# Surrogate-model predictions for known or invented materials

Calculations on CaPtAl₄ (Cmcm) with ML-r²SCAN yield a cohesive energy with SOC of 4.28 eV/atom.

With ML-r2SCAN+rVV10, we obtain for Ca₂MnSb₂ (Cmc2₁) a cohesive energy with SOC of 3.58 eV/atom.

Calculations on Ba₃YAu₄ (P4/mmm) with ML-r²SCAN yield a cohesive energy with SOC of 3.82 eV/atom.

Calculations on Lu2WO6 (P42/mnm) with ML-r²SCAN yield a cohesive energy with SOC of 6.97 eV/atom.

Calculations on Sr3Ca2In12Ga5Au18 (R-3m) with ML-r²SCAN yield a cohesive energy with SOC of 3.31 eV/atom.

With ML-r2SCAN+rVV10, we obtain for Ga₅P₃Se₃ (Pmm2) a cohesive energy with SOC of 3.62 eV/atom.

With ML-r2SCAN+rVV10, we obtain for Ca5Y11Bi13 (P4/nmm) a cohesive energy with SOC of 3.95 eV/atom.

With ML-r²SCAN, we obtain for Pd₇HfAg₄ (P-1) a cohesive energy with SOC of 4.20 eV/atom.

Calculations on MgAl₂TeO₆ (C2/c) with ML-r²SCAN yield a cohesive energy with SOC of 5.29 eV/atom.

With ML-r2SCAN+rVV10, we obtain for HgCdTe₂ (Pmc2₁) a cohesive energy with SOC of 1.98 eV/atom.

Calculations on TiRhIr₆ (Fm-3m) with ML-r²SCAN yield a cohesive energy with SOC of 6.50 eV/atom.

Calculations on Ca₂ZrTi₄GeO₁₄ (P-1) with ML-r²SCAN yield a cohesive energy with SOC of 6.50 eV/atom.

With ML-r²SCAN, we obtain for TaAu₃Si (P-1) a cohesive energy with SOC of 4.74 eV/atom.

Calculations on Hf₃InNi₄P₁₆ (Im-3) with ML-r²SCAN yield a cohesive energy with SOC of 4.44 eV/atom.

With ML-r²SCAN, we obtain for NbSn₆W₅ (Immm) a cohesive energy with SOC of 4.93 eV/atom.

With ML-r2SCAN+rVV10, we obtain for Tl2Y2HfSe6 (C2/m) a cohesive energy with SOC of 4.66 eV/atom.

With ML-r2SCAN+rVV10, we obtain for La₄SbCu (P4/mmm) a cohesive energy with SOC of 4.38 eV/atom.

Calculations on Ti₃TlSe (Pm-3m) with ML-r²SCAN yield a cohesive energy with SOC of 4.09 eV/atom.

Calculations on Mo₉NiSi₆ (I-42m) with ML-r²SCAN yield a cohesive energy with SOC of 5.58 eV/atom.

With ML-r²SCAN, we obtain for ZrAgSb₁₁ (C2/m) a cohesive energy with SOC of 2.83 eV/atom.

Calculations on AuPt₂Zn₃ (P6/mmm) with ML-r²SCAN yield a cohesive energy with SOC of 3.45 eV/atom.

Calculations on Mn2Sn5Pt3Au2 (R-3m) with ML-r²SCAN yield a cohesive energy with SOC of 4.05 eV/atom.

With ML-r²SCAN, we obtain for Ba₂SrWO₆ (R-3) a cohesive energy with SOC of 6.03 eV/atom.

With ML-r²SCAN, we obtain for Pd4Ag3Te (I4/mmm) a cohesive energy with SOC of 3.53 eV/atom.

Calculations on ScRu₂Al₃ (P6/mmm) with ML-r²SCAN yield a cohesive energy with SOC of 5.11 eV/atom.

Calculations on CaLa₉B₂Sb₂N₃ (Cmcm) with ML-r2SCAN+rVV10 yield a cohesive energy with SOC of 5.24 eV/atom.

With ML-r²SCAN, we obtain for VCo₄In (F-43m) a cohesive energy with SOC of 4.19 eV/atom.

Calculations on Sb₂AuGa (P4/mmm) with ML-r²SCAN yield a cohesive energy with SOC of 2.82 eV/atom.

Calculations on Sn₁₀Au₅S₂ (Pm) with ML-r²SCAN yield a cohesive energy with SOC of 3.34 eV/atom.

Calculations on HfPd₂Ni₂ (I4/mmm) with ML-r²SCAN yield a cohesive energy with SOC of 5.19 eV/atom.

Calculations on PbAl₃P₄ (Pm-3m) with ML-r2SCAN+rVV10 yield a cohesive energy with SOC of 3.71 eV/atom.

With ML-r2SCAN+rVV10, we obtain for Ca4Sb3 (I-43d) a cohesive energy with SOC of 3.66 eV/atom.